Approximate values from a learned model (not first-principles results).

- TaPd2/GaAs (001) Schottky contact: ML-r2SCAN with HSE06 band edges (remark: this method failed a lab check) hole injection barrier 0.58 eV
- Mg2PBr in R-3m: ML-r2SCAN+rVV10 shifted to the HSE06 gap long-wavelength Δn 0.035